Estimates, from a fitted model

Columns: ML-estimated energy gap [eV]; ML-estimated atomic volume [Å³]; ML-estimated tensile modulus [GPa]; ML-estimated polycrystalline shear modulus [GPa]; ML-estimated static dielectric constant ε(0)
PrV2SbO8: 1.9 13.28 119 45.9 14
NaCaP3O9: 7.7 12.75 76 31.1 6.7
Li2SBr6: 2.3 26.7 20.6 8.0 8
Mg0.4Ca0.6Li8F2O4: 7.4 9.12 133 55 10
SrAl4S7: 4.1 22.2 56 21.9 12
nickel pernitride (NiN2): 1.5 8.34 315 125 13
SrYAgS3: 2.7 22.8 79 31.2 14
Dy0.64Yb0.36AsO4: 4.1 13.07 154 57 10
Ba2Ca2Al4O10: 5.8 13.13 156 62 12
Li2.9In2.1TeO6: 3.6 11.66 114 44.9 14
K2TaLiTe4: 1.7 35.3 14.2 5.6 9
RbSiSe6 (Pca21, no. 29): 2.2 29.0 22.6 9.0 10
AgAsS3F6: 2.8 17.09 19.1 7.4 6.7
PZnS: 1.7 19.06 90 35.1 13
Mg0.2Mn0.8Cd4Te5 (F-43m, no. 216): 1.8 32.9 35.8 13.2 10
Os0.93Ru0.07AsS: 1.2 16.07 286 122 22
Al0.93B0.07N (P63mc, no. 186): 5.9 10.17 323 132 10
In8.2Ga17.8S38: 3.0 22.7 57 21.8 10
Cu2.07Zn1.06Ge0.86Si0.1Se3.95Te0.05: 1.4 21.7 74 28.4 12
NaSrScBi4Se9: 0.69 27.3 52 20.5 56
Te0.01P0.99: 0.8 20.9 47.5 19.7 12
Pb0.4Ca0.285Zn0.015Sr0.3MoO4: 3.4 14.24 79 31.0 14
Ba2Mg0.52Zn0.48TeO6 (C2/m, no. 12): 4.1 13.98 133 52 16
Al0.27Ga0.73P: 2.3 20.3 132 53 11